These notes report only estimates from a machine-learned model of what the named methods would give, not calculations or measurements. Some random noise has been added.

For substitutional antimony on the Si site in the interfacial region of Y5Sn3 (relaxed from COD 1527516)/silicon (100) (remark: an idealized interface), the segregation energy (dopant energy at the best interface site minus that inside the semiconductor) expected from ML-estimated DFT-r2SCAN is -0.9 eV.
Applied to one sodium atom in an interstitial position sitting between the tungsten film and the silicon (110) surface (remark: an idealized interface), ML-estimated DFT-r2SCAN gives the bulk-to-interface segregation energy as -1.4 eV.
For a single silver interstitial at the HfIr3/SiGe (110) interface (remark: an idealized interface), the segregation energy (best interface site versus semiconductor bulk, negative values favour pile-up) at the ML-estimated DFT-r2SCAN level of theory is -1.6 eV.
We consider the zirconium monogermanide/silicon (100) heterointerface hosting a single hydrogen interstitial (remark: an idealized interface), for which the ML-estimated DFT-r2SCAN segregation energy (minimum dopant energy over interface sites minus its energy within the semiconductor) is about -1.05 eV.
